Machine-learning estimates, not calculations

Formula  Functional  Remark  Result
TiH₂(101) with a fcc Co(111) overlayer  estimated r2SCAN+rVV10  -  work of interfacial separation 3.46 J/m2
NbAs₂(201̄) with a V₃Sb(100) overlayer  estimated r2SCAN+rVV10  -  work of interfacial separation 3.06 J/m2
ZrMo₂(111) with a ZrRh₃(100) overlayer  estimated r2SCAN+rVV10  -  work of interfacial separation 5.53 J/m2
CoSi(110) (FeSi structure) with an Os(0001) overlayer  estimated r2SCAN+rVV10  this method has passed no lab check, and failed one on pairs that react  work of separation (WoS) 4.26 J/m2
tetragonal ZrO₂(100) with a ScB₁₂(100) overlayer  estimated r2SCAN+rVV10  this method failed a lab check: work of separation  work of interfacial separation 2.06 J/m2
TaGe₂(101̄0) with a ZrH₂(112) overlayer  estimated r2SCAN+rVV10  -  work of interfacial separation 3.21 J/m2
SnO₂(100) with an In(001) overlayer  estimated r2SCAN+rVV10  this method failed a lab check: work of separation  work of interfacial separation 0.98 J/m2
ZrB₁₂(100) with a Hf(101̄0) overlayer  estimated r2SCAN+rVV10  -  work of interfacial separation 5.39 J/m2
InTe(111) with a Bi₄Se₃(0001) overlayer  estimated r2SCAN+rVV10  -  work of interfacial separation 0.66 J/m2
Zr(0001) with a PtCoO₂(112̄0) overlayer  estimated r2SCAN+rVV10  -  work of interfacial separation 4.87 J/m2
RbTbSe₂(101̄4) with a RuSb₂(110) overlayer  estimated r2SCAN+rVV10  -  work of interfacial separation 0.43 J/m2
BaGeO₃(001) with a tetragonal GeO₂(100) overlayer  estimated r2SCAN+rVV10  -  work of interfacial separation 1.03 J/m2
LiGa(111) with a Mo₂N(100) overlayer  estimated r2SCAN+rVV10  -  work of interfacial separation 1.86 J/m2
Ta₃Al₂C(100) with a Sr(101̄0) overlayer  estimated r2SCAN+rVV10  -  work of interfacial separation 2.11 J/m2
Cmcm CaAg(010) on R-3m RbTbSe2(11-20)  estimated r2SCAN+rVV10  this method failed a lab check: work of separation  work of interfacial separation 0.89 J/m2
Pa-3 PdAs2(100) on Cmc21 MoP2(010)  estimated r2SCAN+rVV10  -  work of interfacial separation 1.42 J/m2
PdS₂(001) with a MgAu(111) overlayer  estimated r2SCAN+rVV10  this method failed a lab check: work of separation  work of interfacial separation 0.93 J/m2
PbWO₄(101) (scheelite structure) with a Zn(0001) overlayer  estimated r2SCAN+rVV10  this method failed a lab check: a work of adhesion's change between two substrates  work of separation (WoS) 0.45 J/m2
Pt(100) with a Cs(100) overlayer  estimated r2SCAN+rVV10  -  work of interfacial separation 1.93 J/m2
Re(0001) on Sr-ended SrHfO3(010) (orthorhombic perovskite structure)  estimated r2SCAN+rVV10  this method failed a lab check: a work of adhesion's change between two substrates  work of separation (WoS) 0.98 J/m2
As₂Te₃(201) with a SrO(100) overlayer  estimated r2SCAN+rVV10  -  work of interfacial separation 0.36 J/m2
Pm-3m SrTl(100) on Cmce KO(111)  estimated r2SCAN+rVV10  this method failed a lab check: work of separation  work of interfacial separation 0.49 J/m2
Al-ended V₂AlC(0001) (211 MAX structure) with a Ca(001) overlayer  estimated r2SCAN+rVV10  this method has passed no lab check, and failed one on pairs that react  work of separation (WoS) 1.64 J/m2
InAs(110) with a K₃Sb(101̄0) overlayer  estimated r2SCAN+rVV10  -  work of interfacial separation 0.52 J/m2
K(110) on TiO2(001) (brookite structure)  estimated r2SCAN+rVV10  this method failed a lab check: a work of adhesion's change between two substrates  work of separation (WoS) 1.01 J/m2
Sc-ended ScB₂(112̄1) (aluminium diboride structure) with a Cu₃Au(111) overlayer  estimated r2SCAN+rVV10  this method has passed no lab check, and failed one on pairs that react  work of separation (WoS) 2.44 J/m2
I-42m Cu2ZnGeSe4(001) on P42/nmc HfO2(001)  estimated r2SCAN+rVV10  -  work of interfacial separation 0.44 J/m2
Al(001) on Zr-ended CaZrO3(010) (orthorhombic perovskite structure)  estimated r2SCAN+rVV10  this method failed a lab check: a work of adhesion's change between two substrates  work of separation (WoS) 1.36 J/m2
B(101̄1) with a MgMoN₂(0001) overlayer  estimated r2SCAN+rVV10  -  work of interfacial separation 2.18 J/m2
Os(101̄0) with a TiSb₂(101) overlayer  estimated r2SCAN+rVV10  -  work of interfacial separation 3.5 J/m2
B₆P(0001) with a Ta₂C(101̄0) overlayer  estimated r2SCAN+rVV10  this method failed a lab check: work of separation  work of interfacial separation 5.65 J/m2
TaB₂(101̄1) with an ErAs(100) overlayer  estimated r2SCAN+rVV10  -  work of interfacial separation 1.62 J/m2